Surrogate-model predictions

estimated r2SCAN+rVV10 predicts that the tetragonal NbGa3(101)/orthorhombic NiSi(111) interface has an interface separation energy of 3.08 J/m².
estimated r2SCAN+rVV10 predicts that the orthorhombic PtGe2(010)/orthorhombic LaAsTe(001) interface (remark: this method failed a lab check: work of separation) has an interface separation energy of 1.11 J/m².